Machine-learning estimates, not calculations

orthorhombic CaZrO$_3$(001) on orthorhombic SrHfO$_3$(001) by ML-estimated r²SCAN+rVV10 → work of separation 3.1 J/m²
tetragonal MoO$_2$(001) on cubic Rb$_3$AuO(100) by ML-estimated r²SCAN+rVV10 (remark: this method failed a lab check: work of separation) → work of separation 1 J/m²
P63/mmc AlTi4N3(0001) on P63/mmc LiO(0001) by ML-estimated r²SCAN+rVV10 (remark: this method failed a lab check: work of separation) → work of separation 11.1 J/m²
hexagonal Ti$_2$InN(10-10) on α-Al(100) by ML-estimated r²SCAN+rVV10 → work of separation 1.6 J/m²